Calculated results with some random noise added

{"formula": "monoclinic HfO2", "case": "vacant O site beside substitutional W on the Hf sublattice", "xc": "approximate HSE06", "binding energy of the 0 complex [eV]": 0.87}